Crystal; Space group; System; Theory; Remark; Result
RbCo2F5; Imma; temp. 300 K; ML-r2SCAN; -; lattice contribution to thermal conductivity in the isotopically pure limit 1.99 W m⁻¹ K⁻¹
Ca3W on amorphous HfO2 with 2 O/nm² between them; -; -; ML-r2SCAN; "a learned potential made the glass; this method failed a lab check"; effective work function (EWF) 3.29 eV
Ni3S2(10-11) [R32] covered by Cu3TaSe4(100) [P-43m]; -; -; ML-r2SCAN+rVV10; this method failed a lab check; separation work 0.89 J/m2
NbN(10-11) [P-6m2] covered by Te2O5(001) [P21]; -; -; ML-r2SCAN+rVV10; this method failed a lab check; separation work 3.88 J/m2
a-Hf–Ti–Zr–O (21.7 at.% Hf, 6.3 at.% Ti, 5.3 at.% Zr and 66.7 at.% O); -; -; ML-r2SCAN+rVV10; a learned potential made the glass; mass density ρm 7.90 g/cc
KAuI2Br2; P21/c; -; ML-HSE06; -; predicted energy gap 1.56 eV
V3F2S2; P-3m1; -; ML-r2SCAN; -; ΔHf -1.90 eV atom⁻¹
CsAgHfTeSe2; Cmcm; -; ML-HSE06; -; predicted energy gap 0.66 eV